Surrogate-model predictions

ML-predicted HSE predicts that a complex of a Fe interstitial and a Pt substitutional (Fe_i–Pt_Si) in Si has an E_b (neutral pair from neutral constituents, isolated defects minus complex) of 0.99 eV.

ML-estimated HSE predicts that a complex of a Sr-for-Ga substitution and a Ge-for-Ga substitution (Sr_Ga–Ge_Ga) in monoclinic Ga2O3 (remark: shallow levels aren't counted) has a (0/+) donor level above the valence band of 0.63 eV.

estimated HSE gives a complex of a Co interstitial and a C interstitial (Co_i–C_i) in monoclinic ZrO2 [P2_1/c] an E_b (C_i^- + Co_i^+ → (C_i-Co_i)^0, isolated defects minus complex) of 1.12 eV.

surrogate HSE gives a complex of a K interstitial and a Si-for-Al substitution (K_i–Si_Al) in AlN an E_b (Fermi level in the middle of the gap, isolated defects minus complex) of -0.5 eV.

ML-estimated HSE gives a complex of a Li-for-La substitution and a Ge-for-La substitution (Li_La–Ge_La) in hexagonal La2O3 (remark: shallow levels aren't counted) a (3−/−) transition level above the valence band of 3.6 eV.

estimated HSE predicts that Na on W's site next to Re on W's site in 2H-WSe2 [P63/mmc] has an E_b (Na_W^2- + Re_W^+ → (Na_W-Re_W)^-, isolated defects minus complex) of 1.14 eV.

estimated HSE gives Cl on C's site next to Sn on Si's site in 4H-SiC [P63mc] an E_b (Cl_C^0 + Sn_Si^0 → (Cl_C-Sn_Si)^0, isolated defects minus complex) of 0.36 eV.

estimated HSE predicts that a complex of a Se-for-O substitution and a Mo-for-Hf substitution (Se_O–Mo_Hf) in monoclinic HfO2 (remark: shallow levels aren't counted) has a (2+/4+) transition level above the valence band of 1.22 eV.

surrogate r²SCAN gives diffusion of interstitial As in fluorite-type CaF2 (5+ charge state) a migration barrier of 2.65 eV.

ML-estimated HSE gives a complex of a P-for-O substitution and a N-for-O substitution (P_O–N_O) in cubic Sc2O3 [Ia-3] (remark: shallow levels aren't counted) a (6+/8+) transition level above the valence band of 0.25 eV.

surrogate HSE predicts that a complex of an In substitutional and a Ba substitutional (In_Ge–Ba_Ge) in Ge (remark: shallow levels aren't counted) has a (−/0) acceptor level above the valence band of 0.4 eV.

ML-estimated HSE predicts that a complex of a La-for-Mg substitution and an Al-for-Mg substitution (La_Mg–Al_Mg) in MgO (remark: shallow levels aren't counted) has a (+/2+) double donor level above the valence band of 6.27 eV.

ML-HSE predicts that a complex of a Ti interstitial and a Cl-for-O substitution (Ti_i–Cl_O) in anatase TiO2 (remark: shallow levels aren't counted) has a (5+/7+) transition level above the valence band of 0.71 eV.

ML-HSE predicts that a complex of a Na interstitial and a Be interstitial (Na_i–Be_i) in rutile GeO2 (remark: shallow levels aren't counted) has a (+/3+) transition level above the valence band of 3.45 eV.

ML-predicted HSE gives a complex of a Li-for-La substitution and a Cl-for-O substitution (Li_La–Cl_O) in rhombohedral LaAlO3 [R-3c] (remark: shallow levels aren't counted) a (−/+) transition level above the valence band of 0.7 eV.

ML-estimated r²SCAN gives diffusion of interstitial Sn in bulk 2H-WS2 (neutral charge state) a migration barrier of 1.1 eV.

estimated HSE gives a complex of a F interstitial and a Sn-for-Mo substitution (F_i–Sn_Mo) in 2H-MoS2 [P6_3/mmc] (remark: shallow levels aren't counted) a (2−/−) double acceptor level below the conduction band of 0.75 eV.

surrogate HSE predicts that Si on O's site next to Sn on In's site in bixbyite In2O3 [Ia-3] has an E_b (Si_O^4+ + Sn_In^+ → (Si_O-Sn_In)^5+, isolated defects minus complex) of -0.89 eV.

ML-predicted HSE predicts that a complex of a C interstitial and a Ca-for-Si substitution (C_i–Ca_Si) in alpha-quartz SiO2 (remark: shallow levels aren't counted) has a (0/+) donor level above the valence band of 2.87 eV.

ML-predicted HSE predicts that Ta on Y's site next to a vacancy of Y in cubic Y2O3 [Ia-3] (remark: shallow levels aren't counted) has a (3−/2−) triple acceptor level above the valence band of 5.59 eV.

estimated HSE gives a complex of a vacant In site and a Sb-for-Zn substitution (Va_In–Sb_Zn) in monoclinic InGaZnO4 [P2/m] (modeled as an ordered alloy) an E_b (Fermi level at the valence band maximum, isolated defects minus complex) of 0.04 eV.

surrogate r²SCAN gives diffusion of interstitial Sb in rhombohedral LiTaO3 (1+ charge state) a migration barrier of 1.09 eV.

estimated HSE gives a complex of a K interstitial and a Br-for-N substitution (K_i–Br_N) in GaN an E_b (Fermi level at the conduction band minimum, isolated defects minus complex) of 0.12 eV.

estimated HSE gives a complex of a Mg substitutional and a Cd substitutional (Mg_C–Cd_C) in diamond (C) an E_b (Cd_C^- + Mg_C^- → (Cd_C-Mg_C)^2-, isolated defects minus complex) of 4.77 eV.

ML-estimated HSE gives a complex of a Sb-for-Zr substitution and a Ga-for-Hf substitution (Sb_Zr–Ga_Hf) in monoclinic ordered Hf0.5Zr0.5O2 [Pc] (modeled as an ordered alloy) (remark: shallow levels aren't counted) a (+/2+) double donor level above the valence band of 0.45 eV.

ML-HSE predicts that a complex of a Sc-for-Ce substitution and a Sc-for-Ce substitution (Sc_Ce–Sc_Ce) in ceria (CeO2) [Fm-3m] (remark: shallow levels aren't counted) has a (2−/0) transition level above the valence band of 1.19 eV.

estimated HSE predicts that a complex of a N-for-Ge substitution and a C-for-Si substitution (N_Ge–C_Si) in zinc-blende Si0.5Ge0.5 [F-43m] (modeled as an ordered alloy) has an E_b (Fermi level at the valence band maximum, isolated defects minus complex) of -0.03 eV.

estimated HSE predicts that a complex of a Se-for-O substitution and a F-for-O substitution (Se_O–F_O) in alpha-Al2O3 [R-3c] has an E_b (F_O^+ + Se_O^+ → (F_O-Se_O)^2+, isolated defects minus complex) of -0.1 eV.

surrogate r²SCAN predicts that F migration by the interstitial mechanism in SrTiO3 [I4/mcm] (tetragonal, charge +1) has a migration barrier of 1.74 eV.

ML-HSE predicts that a complex of a Ni interstitial and a Cr interstitial (Ni_i–Cr_i) in ZnSe (remark: shallow levels aren't counted) has a (+/2+) double donor level above the valence band of 0.72 eV.

ML-predicted HSE gives a complex of a Co interstitial and a Zr-for-Zn substitution (Co_i–Zr_Zn) in ZnO an E_b (Zr_Zn^2+ + Co_i^+ → (Zr_Zn-Co_i)^3+, isolated defects minus complex) of -1.09 eV.

ML-HSE predicts that B on Si's site next to a vacancy of Si in β-Si3N4 [P63/m] has an E_b (neutral pair from neutral constituents, isolated defects minus complex) of 1.29 eV.